Machine-learning estimates for known or invented materials (not first-principles results)

Formula  Method  Remark  Estimated gap without tail states [eV]
amorphous Ge24As10Se33Te33  ML-r2SCAN+D3  a learned potential made the glass  1.23